Properties predicted by machine learning for known or invented materials (not calculations)

We ran ML-r2SCAN+rVV10 with HSE06 band edges on Ga(010) on a polar orthorhombic hafnia-structured HfO2(100) substrate and found that its electron Schottky barrier is 1.76 eV.
We ran ML-r2SCAN+rVV10 with HSE06 band edges on Re(0001) on BaO-ended BaTiO3(001) (cubic perovskite structure) and found that its electron Schottky barrier is 1.98 eV.
We ran ML-r2SCAN+rVV10 with HSE06 band edges on Re(0001) on a LiYF4(101) substrate and found that its electron Schottky barrier is 4.19 eV.
We ran ML-r2SCAN+rVV10 with HSE06 band edges on Pd(111) on ZnWO4(010) (wolframite structure) and found that its electron Schottky barrier is 1.12 eV.
When Ag(111) on a ZnTiO3(0001) substrate is calculated with ML-r2SCAN+rVV10 with HSE06 band edges, the electron Schottky barrier is 2.24 eV.
When Cd(0001) on ZrO2(−111) (baddeleyite structure) is calculated with ML-r2SCAN+rVV10 with HSE06 band edges, the electron Schottky barrier is 1.08 eV.
We ran ML-r2SCAN+rVV10 with HSE06 band edges on Cr(110) on a Mg2SiO4(100) substrate and found that its electron Schottky barrier is 2.74 eV.
When Co(0001) on CaMoO4(112) (scheelite structure) is calculated with ML-r2SCAN+rVV10 with HSE06 band edges, the electron Schottky barrier is 0.75 eV.
We ran ML-r2SCAN+rVV10 with HSE06 band edges on Ni(111) on a SrMoO4(001) substrate and found that its electron Schottky barrier is 0.99 eV.
We ran ML-r2SCAN+rVV10 with HSE06 band edges on In(101) on a SnO(001) substrate and found that its electron Schottky barrier is -0.36 eV.
When Zn(0001) on a polar orthorhombic hafnia-structured HfO2(100) substrate is calculated with ML-r2SCAN+rVV10 with HSE06 band edges, the electron Schottky barrier is 1.45 eV.
We ran ML-r2SCAN+rVV10 with HSE06 band edges on Pb(111) on a rutile-structured SiO2(100) substrate and found that its electron Schottky barrier is 1.69 eV.
We ran ML-r2SCAN+rVV10 with HSE06 band edges on Sb(0001) on a ScPO4(100) substrate and found that its electron Schottky barrier is 2.07 eV.
When Rh(111) on an YTaO4(010) substrate is calculated with ML-r2SCAN+rVV10 with HSE06 band edges, the electron Schottky barrier is 1.51 eV.
When Os(0001) on LiCl(001) (rock salt structure) is calculated with ML-r2SCAN+rVV10 with HSE06 band edges, the electron Schottky barrier is 4.29 eV.
When Li(110) on a CeO2(111) substrate is calculated with ML-r2SCAN+rVV10 with HSE06 band edges, the electron Schottky barrier is 0.67 eV.